Wherever a method is named below, the value is a machine-learned estimate of what it would give, not a calculation or measurement. Some random noise has been added.

We consider the Pt(001)/SrMoO4(112) (scheelite structure) boundary decorated with an amount of S equivalent to 0.38 ML (remark: not checked against measurements), for which the surrogate DFT-r2SCAN relaxed work of adhesion is 0.0 J/m2.
The entry for Mo on Ga's site next to interstitial S in β-Ga2O3 (C2/m) records the surrogate DFT-HSE06 Eb for neutral defects (positive if bound) as about 1.2 eV.
The predicted binding energy E_b (neutral pair from neutral constituents, positive if bound) for As on N's site next to interstitial Mn in Si2N2O (Cmc21), using surrogate DFT-HSE06, is 0.78 eV.
The work of separation that surrogate DFT-r2SCAN assigns to the interface between Ru(0001) and SnO2(110) (rutile structure) containing an amount of Al equivalent to 0.20 ML (remark: not checked against measurements) is 1.81 J/m2.
Evaluating the dopant segregation energy for the Ti interstitial in the interfacial region of Hf4CuSi4/SiGe(110) (remark: an idealized interface) with surrogate DFT-r2SCAN gives about -2.54 eV.
Checked the surrogate DFT-HSE06 binding energy (positive if they attract) (between neutral defects) for a pair made of the Cr interstitial and a Ta-for-Si substitution (Cr_i–Ta_Si) in sinoite (disilicon dinitride oxide) and got 1.65 eV.
The interface segregation energy (referenced to the dopant inside the semiconductor, negative if the best interface site attracts it) for an interstitial Mn atom located at the Si(110)/Pb (fcc) boundary (remark: an idealized interface), according to surrogate DFT-r2SCAN, is about -1.2 eV.
Next is a nearest-neighbor F$_{Se}$–B$_{i}$ pair in 2H-WSe$_{2}$, where surrogate DFT-HSE06 puts the binding energy E$_{b}$ (neutral defects, > 0 is attractive) at 2.69 eV.
With the surrogate r2SCAN+rVV10 functional, the work of separation after relaxation for Au(111) deposited over 0.33 ML of Zr on Ta3N5(011) (pseudobrookite structure) (remark: this method failed its lab check) works out to 1.90 J/m2.
